Within ML-r2SCAN+rVV10, cubic KAg₃ZrTe₄ (space group P4̄3m) is found to have an average electron effective mass of 1.04 m_0.
Within ML-r2SCAN+U, triclinic NiSc(CoO₃)₂ (space group P1̄) is found to have an average electron effective mass of 4.4 m_0.
C6H12VON3 (space group R3m) was studied in ML-r2SCAN+rVV10, where its average electron effective mass equals 16.6 m_0.
Within ML-r2SCAN+rVV10, ZnFe2F8 (space group P4/mbm) is found to have an average electron effective mass of 22.7 m_0.
trigonal MnFeSc₂O₆ (space group P31m) was studied in ML-r²SCAN, where its average electron effective mass equals 3.7 m_0.
Within ML-r2SCAN+rVV10, C10H11ClN3O4V (space group P-1) is found to have an average electron effective mass of 9.9 m_0.
Sr2SiO4 (space group Pnma) was studied in ML-HSE06 with spin-orbit coupling where it matters, over all directions, where its average electron effective mass equals 0.47 m_0.
monoclinic C₇H₇ClN₄ (space group P2₁/c) was studied in ML-r2SCAN+rVV10, where its average electron effective mass equals 5.2 m_0.
Within ML-r2SCAN+U, trigonal Cs₃Hg₂ZnF₉ (space group P3̄m1) is found to have an average electron effective mass of 0.42 m_0.
Within ML-r2SCAN+rVV10, rhombohedral ScGaS₃ (space group R3m) is found to have an average electron effective mass of 0.67 m_0.
triclinic C₁₀H₁₀N₄ (space group P1̄) was studied in ML-r2SCAN+rVV10, where its average electron effective mass equals 4.0 m_0.
Within ML-r2SCAN+U+rVV10, MgCoF4 (space group C2221) is found to have an average electron effective mass of 36 m_0.